Machine-learning estimates, not calculations

When an orthorhombic Hf3AlN(001)/bct In(001) junction is calculated with surrogate r²SCAN+rVV10, the work per unit area to separate the interface into two free surfaces is 2.17 J m⁻². When a face-centered cubic Pd(100)/hexagonal ZnO(10-10) junction is calculated with surrogate r²SCAN+rVV10 (remark: this method failed a lab check: work of separation), the work per unit area to separate the interface into two free surfaces is 1.91 J m⁻².